Estimated by a model fitted to DFT

Calculations on Ca on Ga's site next to Sn on Ga's site in β-Ga2O3 (space group C2/m) with ML-predicted HSE06 yield a neutral complex dissociation energy of 3.84 eV. With surrogate HSE06, we obtain for substitutional Zn on the Si sublattice beside Sb substituting for Si in 4H-SiC a neutral-state association energy of 3.19 eV. With ML-HSE06, we obtain for the Cl interstitial with F at a site normally held by O as its nearest neighbour in cubic Y2O3 (remark: shallow levels aren't counted) a transition level above valence band (+1/0) of 2.09 eV. With surrogate HSE06, we obtain for a nearest-neighbor pair of Zn replacing a Be atom and B in place of one Be atom in wurtzite BeO (space group P63mc) (remark: shallow levels aren't counted) a position of the +2/+1 level above the VBM of 0.63 eV. With estimated HSE06, we obtain for Ti replacing a Mo atom beside Si substituting for Mo in bulk 2H-MoS2 an energy released by the reaction Si_Mo(-1) + Ti_Mo(-2) → Si_Mo–Ti_Mo(-3) of -0.56 eV. With estimated HSE06, we obtain for the nearest-neighbour pair of an extra C atom between lattice sites and substitutional Cu on the Al site in θ-Al2O3 (remark: shallow levels aren't counted) a transition level above valence band (+1/0) of 2.14 eV. With surrogate HSE06, we obtain for interstitial F next to interstitial Li in monoclinic HfO2 (remark: shallow levels aren't counted) a thermodynamic charge transition level (0/-2) from the valence band of 5.68 eV. Calculations on the Nb_Ge-H_i pair in quartz-type GeO2 with ML-predicted HSE06 (remark: shallow levels aren't counted) yield a ε(+2/0) referenced to the valence band edge of 3.48 eV. Calculations on Mg substituting Ta and migrating via a Ta vacancy in TaC (rock-salt) with surrogate r2SCAN yield a diffusion barrier of 4.75 eV. Calculations on substitutional Hf on the Ti sublattice diffusing with a Ti vacancy in TiSi2 (C54) with ML-predicted r2SCAN yield a migration barrier of 4.38 eV. With ML-estimated HSE06, we obtain for the nearest-neighbour configuration of interstitial H and Hf at a site normally held by Zn in cubic ZnS an energy gain upon Hf_Zn(+1) + H_i(-1) → Hf_Zn–H_i(0) of 1.16 eV. Calculations on a complex of N at an interstitial site and Sc substituting for La at nearest-neighbour separation in rhombohedral LaAlO3 with ML-estimated HSE06 (remark: shallow levels aren't counted) yield a thermodynamic charge transition level (+1/0) from the valence band of 2.34 eV. Calculations on one Sc atom in place of a host Zr atom immediately neighbouring one Al atom in place of a host Hf atom in HfZrO4 (space group Pc) (an ordered alloy) with ML-HSE06 yield a binding energy when E_F lies at mid-gap of -0.07 eV. With ML-predicted HSE06, we obtain for the Mn_Ga-O_i complex in wurtzite GaN a binding energy of the pair in charge state +1 of 0.87 eV. Calculations on Mo_i(+1) in InGaAs2 (ordered zinc-blende) with ML-predicted r2SCAN yield a migration barrier of 0.67 eV. Calculations on vacancy-mediated Co diffusion in C (space group Fd-3m) (diamond-cubic, on C's site, paired with a vacancy of C, charge 0) with estimated HSE06 yield a long-range migration barrier of 7.2 eV.